Estimates for ideal, clean interfaces

{"compound": "Cmcm Ta3N5 (001) grown on P4/nmm LaOF (101)", "method": "surrogate r²SCAN+rVV10", "work per unit area to separate the interface into two free surfaces [J/m²]": 1.47}
{"compound": "C2/m TaSb2 (10-1) grown on I4/mcm Mo5Si3 (110)", "method": "surrogate r²SCAN+rVV10", "work per unit area to separate the interface into two free surfaces [J/m²]": 2.17}
{"compound": "Pnma Cr3C2 (001) grown on F-43m ZnTe (110)", "method": "surrogate r²SCAN+rVV10", "remark": "this method failed a lab check: work of separation", "work per unit area to separate the interface into two free surfaces [J/m²]": 1.94}
{"compound": "P4/mmm FePd(001) on I4/mcm Cr5B3(001)", "method": "surrogate r²SCAN+rVV10", "work per unit area to separate the interface into two free surfaces [J/m²]": 6.09}
{"compound": "Pm-3m YPd3(111) on P4/mmm TaRu(101)", "method": "surrogate r²SCAN+rVV10", "work per unit area to separate the interface into two free surfaces [J/m²]": 3.67}
{"compound": "Fm-3m PtIn2 (111) grown on Cmcm Nb2B3 (010)", "method": "surrogate r²SCAN+rVV10", "work per unit area to separate the interface into two free surfaces [J/m²]": 2.67}
{"compound": "Pnma FeB (110) grown on Pm-3m SrMg (100)", "method": "surrogate r²SCAN+rVV10", "work per unit area to separate the interface into two free surfaces [J/m²]": 2.42}
{"compound": "Fd-3m ScNi2(111) on Fm-3m Ag(100)", "method": "surrogate r²SCAN+rVV10", "work per unit area to separate the interface into two free surfaces [J/m²]": 2.6}
{"compound": "R-3m Sb (0001) grown on I4/mmm Ba4Sb2O (001)", "method": "surrogate r²SCAN+rVV10", "remark": "this method failed a lab check: work of separation", "work per unit area to separate the interface into two free surfaces [J/m²]": 0.47}
{"compound": "Pm-3m YbIn (110) grown on P63/mmc Re (10-11)", "method": "surrogate r²SCAN+rVV10", "work per unit area to separate the interface into two free surfaces [J/m²]": 3.21}
{"compound": "Fm-3m LiF (100) grown on Fm-3m RbF (100)", "method": "surrogate r²SCAN+rVV10", "work per unit area to separate the interface into two free surfaces [J/m²]": 0.34}
{"compound": "P-62m Pt2Ge(11-21) on C2/m Hf2Te(100)", "method": "surrogate r²SCAN+rVV10", "work per unit area to separate the interface into two free surfaces [J/m²]": 2.73}